ML estimates for possibly hypothetical materials (not simulated directly).

ML-r2SCAN+U run on triclinic FeMgMn3O8 in P1 finished: electron density-of-states effective mass = 2.24 m_0